Learned estimates of DFT results for known or invented materials

rhombohedral Ga16IrY2 in #160; ML-r2SCAN; free-carrier plasma frequency 3.6 eV